Machine-learning estimates, not calculations

| formula | method | remark | ideal work of separation [J/m^2] |
|---|---|---|---|
| film of cubic InAs(111)A on trigonal SrMg2As2(0001) | ML-r2SCAN+rVV10 | - | 0.86 |
| film of hexagonal GaN(10-10) on orthorhombic Zn2SnO4(101) [spinel (111)] | ML-r2SCAN+rVV10 | - | 2.17 |
| film of orthorhombic BaZnF4(010) on tetragonal CuAlSe2(101) | ML-r2SCAN+rVV10 | - | 0.54 |
| TiC(110) (rock salt type) with a Rh(001) overlayer | ML-r2SCAN+rVV10 | this method has passed no lab check, and failed one on pairs that react | 5.37 |
| film of hexagonal Nb5N6(0001) on hexagonal Ti2GaC(0001) | ML-r2SCAN+rVV10 | - | 2.22 |
| P4/mmm CuAu(001) on Fm-3m ThGe(100) | ML-r2SCAN+rVV10 | - | 2.66 |
| film of cubic LuS(100) on WC-type ZrTe(11-20) | ML-r2SCAN+rVV10 | - | 1.45 |
| film of cubic KHgF3(110) on tetragonal MgF2(110) | ML-r2SCAN+rVV10 | - | 1.24 |
| Pm-3m SrTl(110) on I-43d Y2C3(110) | ML-r2SCAN+rVV10 | - | 1.59 |
| film of tetragonal Sn(100) on L12 TmIn3(111) | ML-r2SCAN+rVV10 | - | 1.37 |
| film of cubic LaB6(111) on cubic InP(110) | ML-r2SCAN+rVV10 | this method failed a lab check: work of separation | 0.81 |
| I4/mcm Ta5Si3(101) on Fm-3m Pt(111) | ML-r2SCAN+rVV10 | - | 5.16 |
| I41md TaP(001) on P63/mmc PtSb(10-10) | ML-r2SCAN+rVV10 | - | 3 |
| film of cubic PbS(100) on orthorhombic SrSi6N8(100) | ML-r2SCAN+rVV10 | - | 1.33 |
| film of orthorhombic PtGe2(010) on tetragonal Mo2N(100) | ML-r2SCAN+rVV10 | - | 2.51 |
| Li(110) on RuSi(110) (caesium chloride structure) | ML-r2SCAN+rVV10 | this method has passed no lab check, and failed one on pairs that react | 2.11 |
| Re(0001) on BaO-ended BaTiO3(001) (cubic perovskite structure) | ML-r2SCAN+rVV10 | this method failed a lab check: a work of adhesion's change between two substrates | 0.77 |
| film of monoclinic Ni3Sn4(001) on tetragonal CoPt(100) | ML-r2SCAN+rVV10 | - | 3.36 |
| film of Chevrel-phase Mo3Te4(01-12) on tetragonal Nb5Se4(110) | ML-r2SCAN+rVV10 | - | 0.54 |
| film of orthorhombic ScGe(001) on cubic Laves phase LuIr2(111) | ML-r2SCAN+rVV10 | - | 3.47 |
| Cmcm NiB(111) on P63/mmc Pt2Si3(10-10) | ML-r2SCAN+rVV10 | - | 2.23 |
| MgSiN2(100) (β-NaFeO2 type) with a Rh(001) overlayer | ML-r2SCAN+rVV10 | this method failed its lab check | 2.89 |
| film of hexagonal WS2(0001) on tetragonal PbTiO3(100) | ML-r2SCAN+rVV10 | - | 0.46 |
| Ba(110) on YAlO3(100) (orthorhombic perovskite structure) | ML-r2SCAN+rVV10 | this method failed a lab check: a work of adhesion's change between two substrates | 0.94 |